Rough figures, taken from calculations and perturbed at random

According to approximate r2SCAN, vacancy-mediated vanadium diffusion on the titanium sublattice in rock-salt TiN has a migration barrier (in all three dimensions) of 3.94 eV.